Values estimated by a neural network for materials that may not exist (not simulated directly):

Within ML-r2SCAN with HSE06 band edges, Li_Sr in GaSr2GeN (P21/m) (in the growth limit that most favours this defect) (remark: further charges may be stable) is found to have a formation energy with Fermi level in mid gap of 1.3 eV.

ZrW2 on 3C-SiC(001) was studied in ML-r²SCAN, where its interface energy equals 1.7 J/m².